1. O5Sr2Y2 (space group C2/m): ML-DFT-HSE06 electronic permittivity 3.46
2. junction between GaSb0.625As0.375 and Al0.6875Ga0.3125As0.75Sb0.25 on a (001) In0.375Ga0.625As substrate: ML-HSE06+SOC (remark: this method failed a lab check) hole barrier from the first layer into the second 0.68 eV
3. Ag2ZrWO6 (space group C2): ML-DFT-r2SCAN electron effective mass 1.03 electron masses
4. Ga31NiP32 (space group P-43m): ML-r2SCAN+rVV10 formation energy -0.49 eV per atom
5. Pd2ScY3 (space group Pmmm): ML-DFT-r2SCAN (remark: without LO-TO splitting) highest zone-center phonon 188 cm⁻¹
6. AsCa2H (space group P-4m2): ML-GW (G₀W₀@r2SCAN) estimated band gap 2.43 eV
7. NiRu2ZnZr4 (space group P4/mmm), (1 0 1) surface plane: ML-DFT-r2SCAN work function 3.67 eV
8. amorphous HfO2-SiO2-Al2O3 (molar ratio 73.3:22:4.7): ML-r2SCAN+rVV10 (remark: a learned potential made the glass) formation energy -3.50 eV/atom
9. IrAs2 (iridium diarsenide) (space group P21/c), hydrogen interstitial (H_{i}): an ML model of the study of a defect (r2SCAN, against HSE06's band edges) (remark: further charges may be stable) defect's formation energy in mid-gap, under the growth that favours it 1.66 eV
10. LuScO3 (lutetium scandate) (space group R-3): ML-HSE06+D3 formation energy -3.76 eV per atom
11. Sc5Si3 on SiGe(001): ML-DFT-r2SCAN interface energy 0.57 J/m²
12. amorphous Si86Y8Ti6 oxide: ML-DFT-r2SCAN (remark: a learned potential made the glass) estimated gap with tail states 3.85 eV
13. amorphous HfO2-Na2O-Y2O3 (molar ratio 81:15.5:3.6): ML-r2SCAN+rVV10 (remark: a learned potential made the glass) formation energy -3.51 eV/atom
14. Co4FePd7 (space group P-1): ML-DFT-r2SCAN estimated band gap 0.00 eV
15. Bi2Na (space group Fd-3m): ML-DFT-PBEsol phonon-limited resistivity at 300 K 29.2 μΩ cm
16. Ba6LiS5 (space group Cmcm), (151) surface: ML-r2SCAN+rVV10 work function 1.95 eV
17. K2MnNaO4 (space group Fddd): ML-r2SCAN+U, with HSE06's ε∞ static dielectric constant 9.2
18. YGe3(010)/NdScO3(100) interface: ML-r2SCAN+rVV10 with HSE06 band edges (remark: this method failed a lab check; 4f levels left out) electron barrier 1.58 eV
19. GaP(111)A/SnO2(100) heterojunction: ML-r2SCAN+rVV10 with HSE06 band edges valence offset (film less substrate) 2.62 eV
20. Ca3ScTe4 (space group Cmmm): ML-r2SCAN+rVV10 estimated band gap 0.00 eV
21. Ce2I3O (space group C2/m): ML-r2SCAN+rVV10 electron effective mass 6.2 electron masses
22. Cl6HRh (space group R-3): ML-r2SCAN+rVV10 hole mass 3.6 m_e
23. R-3m PtCoO2(01-12) on Pm-3m LaB6(111): ML-r2SCAN+rVV10 (remark: this method failed a lab check) work of separation 2.07 J/m²
24. HfMo/Al2O3, with 4.5 interfacial O atoms per nm²: ML-DFT-r2SCAN (remark: a learned potential made the glass) unrelaxed work of separation 2.98 J/m²